Approximate values from a learned model for materials that may not exist (not simulated directly).

compound; symmetry; method; formation energy [eV per atom]
triclinic Tl5CuNi2As2O10; P1; ML-HSE06; -1.02
cubic SiF2 (silicon difluoride); Fm-3m; ML-r2SCAN; -2.43
rhombohedral Mg4ONb3N8; R-3m; ML-r2SCAN; -1.20
orthorhombic RhNi3P2; Ibam; ML-r2SCAN; -0.53